compound; space group; functional; remark; result
Al0.125Ga0.875As0.75P0.25/Zn0.5625Mg0.4375S0.25Se0.75, pseudomorphic on GaAs(001); -; ML-HSE06 + SOC; this method failed a lab check; VBO (Al0.125Ga0.875As0.75P0.25 relative to Zn0.5625Mg0.4375S0.25Se0.75) 1.30 eV
amorphous SiO2-MgO-In2O3-ZnO (31.7 mol% MgO, 8.5 mol% ZnO and 5.8 mol% In2O3, balance SiO2); -; ML-r2SCAN+rVV10; a learned potential made the glass; elastic modulus (E) 90 GPa
Y4AlInGa6Si8; P4/m; ML-DFT-r2SCAN; -; ωp 4.33 eV
MgZn3F8; Cm; ML-DFT-r2SCAN; -; effective hole mass 4.1 m_0
Os(0001) on Li-ended LiAlO2(101) (γ-LiAlO2 structure); -; ML-r2SCAN+rVV10 with HSE06 band edges; -; Schottky barrier height for electrons 2.95 eV
Pt(S) alloy at 600 K; -; ML-DFT-r2SCAN; -; grain-boundary segregation free energy ΔG_seg -1.21 eV
Sr0.5Pb0.5TiO3/NaTaO3, pseudomorphic on KNb0.5Sb0.5O3(001); -; an ML model of a dielectric-dependent hybrid + SOC; this method failed a lab check; VBO (Sr0.5Pb0.5TiO3 relative to NaTaO3) 1.12 eV
amorphous Cu72La28 oxide; -; ML-DFT-r2SCAN; a learned potential made the glass; ε(0) 17.3